Surrogate-model predictions

Pm$\bar{3}$m TiIr$_{3}$ (100) on Cmcm BaZnOS (010) was studied in ML-estimated r2SCAN+rVV10 (remark: this method failed a lab check: work of separation), where its work of interfacial separation equals 1.48 J/m2.

I4/mmm TaNi$_{2}$ (001) on P4$_{2}$/mnm SnO$_{2}$ (100) was studied in ML-estimated r2SCAN+rVV10 (remark: this method failed a lab check: work of separation), where its work of interfacial separation equals 3.08 J/m2.

Within ML-estimated r2SCAN+rVV10, P4/mmm TiAlN$_{2}$ (001) [rock salt (100)] on Pa$\bar{3}$ PtP$_{2}$ (100) (remark: this method failed a lab check: work of separation) is found to have a work of interfacial separation of 2.96 J/m2.

Cmce CoGe2(201) on Pm-3m PaIr3(110) was studied in ML-estimated r2SCAN+rVV10, where its work of interfacial separation equals 4.15 J/m2.